Approximate values from a learned model for materials that may not exist (not calculations)

When a-Si33Se63S4 is calculated with ML-r²SCAN+rVV10 (remark: a learned potential made the glass), the formation energy per atom is -0.40 eV per atom.
We ran ML-r²SCAN+rVV10 on amorphous B40Si42H18 at 1.946 g/cm³ (remark: a learned potential made the glass) and found that its formation energy per atom is 0.21 eV per atom.
When amorphous 72.2In2O3·13Al2O3·14.8SnO2 is calculated with ML-r²SCAN+rVV10 (remark: a learned potential made the glass), the formation energy per atom is -1.97 eV per atom.
We ran ML-r²SCAN+rVV10 on a-Hf0.67Sr0.33O1.215N0.304 (remark: a learned potential made the glass) and found that its formation energy per atom is -3.18 eV per atom.
We ran ML-r²SCAN+rVV10 on amorphous 48.7In2O3·28.3Ga2O3·23SiO2 (remark: a learned potential made the glass) and found that its formation energy per atom is -2.02 eV per atom.
We ran ML-r²SCAN+rVV10 on amorphous Sr56La44 oxide (remark: a learned potential made the glass) and found that its formation energy per atom is -3.23 eV per atom.
We ran ML-r²SCAN+rVV10 on a-Al16P60Te24 (remark: a learned potential made the glass) and found that its formation energy per atom is -0.16 eV per atom.
We ran ML-r²SCAN+rVV10 on amorphous Ni65Ti27Si8 oxide (remark: a learned potential made the glass) and found that its formation energy per atom is -2.31 eV per atom.
When amorphous 60In2O3·32TiO2·8SiO2 is calculated with ML-r²SCAN+rVV10 (remark: a learned potential made the glass), the formation energy per atom is -2.19 eV per atom.
When a-As45Se55 is calculated with ML-r²SCAN+rVV10 (remark: a learned potential made the glass), the formation energy per atom is -0.02 eV per atom.
We ran ML-r2SCAN meta-GGA on Fe42Co36B22 metallic glass (remark: a learned potential made the glass) and found that its formation energy per atom is 0.00 eV per atom.
We ran ML-r²SCAN+rVV10 on a-As13Te7Se51S29 (remark: a learned potential made the glass) and found that its formation energy per atom is 0.07 eV per atom.
When amorphous 54.8Nb2O5·38.7SiO2·6.5Al2O3 is calculated with ML-r²SCAN+rVV10 (remark: a learned potential made the glass), the formation energy per atom is -2.88 eV per atom.
We ran ML-r2SCAN meta-GGA on Co54Zr8B38 metallic glass (remark: a learned potential made the glass) and found that its formation energy per atom is -0.15 eV per atom.
When amorphous Sb10As8Se34S48 is calculated with ML-r²SCAN+rVV10 (remark: a learned potential made the glass), the formation energy per atom is 0.02 eV per atom.
We ran ML-r²SCAN+rVV10 on amorphous Ge31S23Se46 (remark: a learned potential made the glass) and found that its formation energy per atom is -0.21 eV per atom.